# Machine-learning estimates for known or invented materials (not first-principles results)

ML-r2SCAN+rVV10 shifted to the HSE06 gap gives Cl4CsEr (P2/c, monoclinic) a Abbe number of 44.

ML-r2SCAN+U predicts that Zr3O2F5 (Immm) (at 300 K) has an isochoric heat capacity of 2.6 MJ/(m³ K).

ML-r2SCAN gives Fe2ScZn (F-43m, cubic) a mean sound speed of 2.7 km/s.

ML-PBEsol gives Cr2Ir3Mg4Mn3N3 (P-1, triclinic) a size of the spin polarisation at Fermi level of 0 %.

ML-r2SCAN and HSE06 predicts that CuMg2SeO6 (P1) has a largest shear thickness coupling k2 of 15 %.

ML-r2SCAN predicts that ZnGa3Bi2Sb6Pd32 (Amm2) has an interband ε2 (0.75 eV) of 53.

ML-r2SCAN gives GaLaPt (P-62m, hexagonal) an absorption of a small sphere in water (400 to 700 nm) of 17 μm²/μm³.

ML-r2SCAN predicts that Hf2Cr12Ga3S26 (R-3m) has a vibrational free energy (600 K) of -95 meV/atom.

ML-r2SCAN predicts that Fe2NpSi2 (Pbcm, orthorhombic) has a vibrational free energy (100 K) of 38 meV/atom.

ML-r2SCAN predicts that Cd7Th6 (Pbam, orthorhombic) has a resistivity times mean free path of 32 ×10⁻¹⁶ Ω m².

ML-r2SCAN+rVV10 gives P4/nmm SnO(001) on Pnnm RuSb2(010) a shortest distance across of 2.9 Å.

ML-r2SCAN+U predicts that Sr2Co(SeO3)2Cl2 (Pnnm) has a minimum lattice thermal conductivity of 0.80 W/(m K).